Estimates from a network trained on simulations (not calculations):

Calculations on Ni3Pt12Co (P4/mmm) with ML-r2SCAN yield an estimated band gap of 0.00 eV.